AlTiNbO₆ [Pc] by ML-DFT-r2SCAN → predicted band gap Eg 2.80 eV
FrLaV2O7 [P4/mmm] by ML-DFT-r2SCAN → electronic part of the relative permittivity at the r²SCAN level 3.48
(1 0 0)-oriented HgZnSi₂AsP₃ surface [P1] by ML-DFT-r2SCAN → specific surface energy 0.81 J m-2
Fd3̄m MgAl₂O₄ (110)/Fd3̄m Ge (100) interface, fit 2 by ML-r²SCAN+rVV10 with HSE06 band edges → valence-band edge of MgAl₂O₄ above that of Ge -4.29 eV